Surrogate-model predictions

{"compound": "SiC", "space_group": "P63mc", "system": "Zr migration by the vacancy mechanism, 4H, on Si's site, paired with a vacancy of Si, charge +2", "method": "estimated HSE06", "migration barrier [eV]": 4.86}
{"compound": "CaF2", "space_group": "Fm-3m, No. 225", "system": "vacancy-assisted diffusion of substitutional Br on F sites, fluorite-type, q=-1", "method": "surrogate r2SCAN", "migration barrier [eV]": 2.94}
{"compound": "HfO2", "space_group": "P21/c, No. 14", "system": "migration of the Ti interstitial, monoclinic, q=+3", "method": "ML-predicted r2SCAN", "migration barrier [eV]": 2.62}
{"compound": "CdTe", "space_group": "F-43m", "system": "Pd migration by the interstitial mechanism, zinc-blende, charge +2", "method": "ML-HSE06", "migration barrier [eV]": 0.63}
{"compound": "O3Y2", "space_group": "Ia-3, No. 206", "system": "vacancy-assisted diffusion of substitutional Ni on Y sites, bixbyite, q=-2", "method": "ML-r2SCAN", "migration barrier [eV]": 2.39}
{"compound": "Ga2O3", "space_group": "C2/m, No. 12", "system": "vacancy-assisted diffusion of substitutional P on O sites, β-phase, q=+3", "method": "ML-estimated r2SCAN", "migration barrier [eV]": 2.28}
{"compound": "La2O3", "space_group": "P-3m1, No. 164", "system": "migration of the Zr interstitial, hexagonal, q=+4", "method": "ML-predicted HSE06", "migration barrier [eV]": 1.75}
{"compound": "Ir", "system": "vacancy-assisted diffusion of substitutional Re on Ir sites", "method": "ML-predicted r2SCAN", "migration barrier [eV]": 2.58}
{"compound": "Nb", "system": "vacancy-assisted diffusion of substitutional Au on Nb sites", "method": "surrogate r2SCAN", "migration barrier [eV]": 1.24}
{"compound": "SeZn", "system": "migration of the Ta interstitial, q=+2", "method": "ML-predicted HSE06", "migration barrier [eV]": 1.4}
{"compound": "C", "space_group": "Fd-3m", "system": "Al migration by the interstitial mechanism, diamond-cubic, charge 0", "method": "ML-predicted r2SCAN", "migration barrier [eV]": 1.51}
{"compound": "LiO3Ta", "space_group": "R3c, No. 161", "system": "vacancy-assisted diffusion of substitutional S on O sites, rhombohedral, q=+2", "method": "ML-HSE06", "migration barrier [eV]": 2.01}
{"compound": "ZrO2", "space_group": "P42/nmc", "system": "Hf migration by the vacancy mechanism, tetragonal, on Zr's site, paired with a vacancy of Zr, charge -4", "method": "ML-estimated r2SCAN", "migration barrier [eV]": 3.27}
{"compound": "Cu2O", "space_group": "Pn-3m, No. 224", "system": "migration of the Ca interstitial, cuprite, q=+2", "method": "estimated HSE06", "migration barrier [eV]": 0.31}
{"compound": "AsGa", "system": "migration of the W interstitial, q=+3", "method": "estimated HSE06", "migration barrier [eV]": 1.66}
{"compound": "Ni", "system": "vacancy-assisted diffusion of substitutional Se on Ni sites", "method": "estimated r2SCAN", "migration barrier [eV]": 1.25}
{"compound": "As2GaIn", "space_group": "P-4m2, No. 115", "system": "migration of the Hf interstitial, ordered zinc-blende, q=+4", "method": "ML-estimated HSE06", "migration barrier [eV]": 1.68}
{"compound": "TeZn", "system": "vacancy-assisted diffusion of substitutional C on Te sites, q=0", "method": "ML-r2SCAN", "migration barrier [eV]": 1.85}
{"compound": "HfO4Zr", "space_group": "Pc, No. 7", "system": "migration of the Si interstitial, ordered ferroelectric, q=+2", "method": "estimated r2SCAN", "migration barrier [eV]": 1.68}
{"compound": "Al2O3", "space_group": "R-3c, No. 167", "system": "vacancy-assisted diffusion of substitutional Te on O sites, corundum, q=0", "method": "ML-estimated HSE06", "migration barrier [eV]": 5.07}
{"compound": "HfO4Si", "space_group": "I41/amd, No. 141", "system": "migration of the Mn interstitial, zircon-type, q=+2", "method": "estimated HSE06", "migration barrier [eV]": 0.44}
{"compound": "N4Si3", "space_group": "P63/m, No. 176", "system": "migration of the Fe interstitial, β-phase, q=+3", "method": "surrogate r2SCAN", "migration barrier [eV]": 0.54}
{"compound": "InP", "space_group": "F-43m", "system": "Ru migration by the interstitial mechanism, zinc-blende, charge +2", "method": "surrogate HSE06", "migration barrier [eV]": 1.46}
{"compound": "MoS2", "space_group": "P63/mmc, No. 194", "system": "migration of the W interstitial, bulk 2H, q=0", "method": "ML-HSE06", "migration barrier [eV]": 1.52}